Surrogate-model predictions

Q: What does ML-estimated r2SCAN+rVV10 give for P-6m2 WC(10-10) on P63/mmc ScTe(10-11)?
A: The work of separation is 2.57 J/m².

Q: What does ML-estimated r2SCAN+rVV10 give for a tetragonal Sn (110)/tetragonal Ca2ZnN2 (110) stack (remark: this method failed a lab check: work of separation)?
A: The work of separation is 0.95 J/m².

Q: What does ML-estimated r2SCAN+rVV10 give for a tetragonal YSi2 (001)/hexagonal Pt2B (0001) stack?
A: The work of separation is 3.41 J/m².

Q: What does ML-estimated r2SCAN+rVV10 give for P-6m2 MoP(10-10) on Pm-3m Na3OCl(100) (remark: this method failed a lab check: work of separation)?
A: The work of separation is 1.94 J/m².

Q: What does ML-estimated r2SCAN+rVV10 give for Pnma CaSnO3(010) on Cmc21 BaMgF4(010)?
A: The work of separation is 0.78 J/m².

Q: What does ML-estimated r2SCAN+rVV10 give for Ce (001)/Ta-terminated ε-TaN-structured TaN (0001) (remark: this method has passed no lab check, and failed one on pairs that react)?
A: The work of separation is 4.1 J/m².

Q: What does ML-estimated r2SCAN+rVV10 give for an orthorhombic Nb2C (100)/α-GaF3 (01-12) stack (remark: this method failed a lab check: work of separation)?
A: The work of separation is 2.13 J/m².

Q: What does ML-estimated r2SCAN+rVV10 give for a hexagonal Sc5Si3 (0001)/hexagonal ZnS (0001)A stack (remark: this method failed a lab check: work of separation)?
A: The work of separation is 2.35 J/m².

Q: What does ML-estimated r2SCAN+rVV10 give for Al (001)/Sr-terminated SrHfO3 (010) (remark: this method failed a lab check: a work of adhesion's change between two substrates)?
A: The work of separation is 1.03 J/m².

Task: estimate the ML-estimated r2SCAN+rVV10 result for Pt (001)/S-terminated Ti2SC (0001) (remark: this method has passed no lab check, and failed one on pairs that react).
Answer: work of separation 2.31 J/m²

Q: What does ML-estimated r2SCAN+rVV10 give for a tetragonal Cr5B3 (001)/tetragonal SrWO4 (001) stack (remark: this method failed a lab check: work of separation)?
A: The work of separation is 2.16 J/m².

Task: estimate the ML-estimated r2SCAN+rVV10 result for a hexagonal WC (10-10)/B1 KF (100) stack (remark: this method failed a lab check: work of separation).
Answer: work of separation 0.34 J/m²

Q: What does ML-estimated r2SCAN+rVV10 give for a γ-Ni (110)/cubic AgSbF6 (110) stack (remark: this method failed a lab check: work of separation)?
A: The work of separation is 1.29 J/m².

Q: What does ML-estimated r2SCAN+rVV10 give for Pt (001)/Ti-terminated Ti2AlC (0001) (remark: this method has passed no lab check, and failed one on pairs that react)?
A: The work of separation is 6.88 J/m².

Q: What does ML-estimated r2SCAN+rVV10 give for Ce (001)/CaWO4 (001) (remark: this method failed a lab check: a work of adhesion's change between two substrates)?
A: The work of separation is 1.43 J/m².

Q: What does ML-estimated r2SCAN+rVV10 give for a cubic La (111)/cubic CoSi2 (111) stack?
A: The work of separation is 3.76 J/m².

Task: estimate the ML-estimated r2SCAN+rVV10 result for a L12 PaIr3 (110)/cubic Ge (100) stack (remark: this method failed a lab check: work of separation).
Answer: work of separation 3.96 J/m²

Task: estimate the ML-estimated r2SCAN+rVV10 result for a tetragonal Ta2Ni (110)/trigonal PtSe2 (0001) stack.
Answer: work of separation 2.54 J/m²

Task: estimate the ML-estimated r2SCAN+rVV10 result for a cubic ScS (100)/TaN (10-11) [P-6m2] stack.
Answer: work of separation 2.84 J/m²

Q: What does ML-estimated r2SCAN+rVV10 give for a β-Ta2N (11-2-1)/orthorhombic CrB (010) stack?
A: The work of separation is 5.99 J/m².

Q: What does ML-estimated r2SCAN+rVV10 give for a L12 Ni3Si (110)/cubic ZnGa2O4 (110) stack (remark: this method failed a lab check: work of separation)?
A: The work of separation is 1.97 J/m².

Q: What does ML-estimated r2SCAN+rVV10 give for a tetragonal BaNb7O9 (001)/cubic VH2 (110) stack?
A: The work of separation is 1.78 J/m².

Task: estimate the ML-estimated r2SCAN+rVV10 result for Pnma Ir2Si(001) on P42/n Nb3Si(100).
Answer: work of separation 4.49 J/m²

Task: estimate the ML-estimated r2SCAN+rVV10 result for a cubic CoCr2O4 (110)/orthorhombic inverse perovskite Sr3SiO (100) stack.
Answer: work of separation 2.4 J/m²

Task: estimate the ML-estimated r2SCAN+rVV10 result for a monoclinic Pt3Si (11-1)/trigonal MgCl2 (0001) stack (remark: this method failed a lab check: work of separation).
Answer: work of separation 0.3 J/m²

Q: What does ML-estimated r2SCAN+rVV10 give for a cubic Ta3Al2C (100)/cubic PtAl (110) stack?
A: The work of separation is 3.82 J/m².

Task: estimate the ML-estimated r2SCAN+rVV10 result for a cubic Ar (100)/orthorhombic GeSe (100) stack.
Answer: work of separation 0.15 J/m²

Q: What does ML-estimated r2SCAN+rVV10 give for a full-Heusler Co2FeAl (100)/tetragonal MgH2 (100) stack (remark: this method failed a lab check: work of separation)?
A: The work of separation is 2.08 J/m².

Task: estimate the ML-estimated r2SCAN+rVV10 result for Fm-3m LaTe(100) on Cmcm ZrSi2(010).
Answer: work of separation 1.97 J/m²

Task: estimate the ML-estimated r2SCAN+rVV10 result for an orthorhombic Pd3S (001)/rutile-type IrO2 (100) stack.
Answer: work of separation 1.94 J/m²

Q: What does ML-estimated r2SCAN+rVV10 give for an orthorhombic Pd3S (001)/TiSi2 (010) [Cmcm] stack?
A: The work of separation is 3.4 J/m².

Q: What does ML-estimated r2SCAN+rVV10 give for I41/amd MoB(001) on Fm-3m NbN(100)?
A: The work of separation is 3.85 J/m².